| Compound | Symmetry | Case | Functional | Remark | Result |
|---|---|---|---|---|---|
| (SnO2)0.82(ZnO)0.18 glass | - | - | ML-r²SCAN+rVV10 | a learned potential made the glass | energy of formation ΔEf -1.7 eV atom⁻¹ |
| orthorhombic K2PdF5 | Cmcm | - | ML-r²SCAN+rVV10 | - | me* 2.3 m₀ |
| SrAlAu | P63/mmc | - | ML-r2SCAN | - | formation energy per atom -0.6 eV atom⁻¹ |
| trigonal MgCu4O5(11-20) | P3m1 | - | ML-r2SCAN | - | surface energy per unit area 1.1 J/m² |
| junction between Ga0.9375In0.0625Sb and In0.25Ga0.75As0.25Sb0.75, (001) orientation, at the in-plane lattice constant of In0.0625Al0.9375Sb | - | - | ML-HSE06+SOC | this method failed a lab check | valence band offset of the first layer with respect to the second layer 0.1 eV |
| CuAu(101)–rutile-structured GeO2(100) interface | - | - | ML-r²SCAN+rVV10 with HSE06 band edges | - | electron barrier height -0.2 eV |
| rhombohedral SrPdAl4Ge2 | R-3m | - | ML-r2SCAN | - | B0 74 GPa |
| 1L Sb2Te3 in contact with Td-MoTe2 | - | - | ML-r²SCAN+rVV10 | - | rigid work of separation 0.3 J/m² |
| Sc8Cu2NiPd4Pt | P-43m | - | ML-r2SCAN | - | plasma frequency 5.1 eV |
| Sb(0001)–LiTaO3(10−10) interface | - | - | ML-r²SCAN+rVV10 with HSE06 band edges | - | electron barrier height 1.8 eV |
| orthorhombic Sr2Al3 | Fdd2 | - | ML-r²SCAN, from the Fermi surface | - | mean plasma frequency 2.5 eV |
| orthorhombic HgSeP | Pna21 | temperature: 300 | ML-r2SCAN | - | lattice contribution to the thermal conductivity at room temperature (directional average, single isotope per element, r2SCAN + BTE) 0.5 W m-1 K-1 |
| MgB2/AlGaN2(000-1) interface | - | - | ML-r2SCAN | - | interfacial energy 0.3 J/m² |
| Ti3Sb | I-4 | (001) surface | ML-r2SCAN | - | work function 3.8 eV |
| monoclinic Ag4P2S7 | C2/c | - | ML-r2SCAN | - | elastic shear modulus 13 GPa |
| Mn2ZnInCo3Te3Se4 | P1 | - | ML-HSE06 | - | high-frequency dielectric constant 8 |
| 1L GeS in contact with Sb(01-12) | - | - | ML-r²SCAN+rVV10 with HSE06 band edges | this method failed a lab check | electron barrier height 1.1 eV |
| Sr(111) on LaAlO3(10−10) (rhombohedral perovskite structure) | - | - | ML-r²SCAN+rVV10 | this method failed a lab check | separation work 1.1 J/m² |
| Ga2TeS4 | I4/m | (100) surface, from the bulk band edges | ML-r²SCAN+rVV10 | - | valence band maximum below the vacuum level 6.3 eV |
| Au(001)–TiO2-terminated SrTiO3(001) interface | - | - | ML-r²SCAN+rVV10 with HSE06 band edges | - | electron barrier height 0.7 eV |
| amorphous Zn73Se24Ge3 oxide | - | - | ML-r2SCAN | a learned potential made the glass | DC dielectric constant 12 |
| monoclinic Sc2Rh3Ga9(010) | C2/c | - | ML-r2SCAN | - | work function 4.2 eV |
| 1L BiOCl in contact with In(001) | - | - | ML-r²SCAN+rVV10 | - | rigid work of separation 0.3 J/m² |
| 1L SnSe2 in contact with CuZn(110) | - | - | ML-r²SCAN+rVV10 | - | rigid work of separation 3.8 J/m² |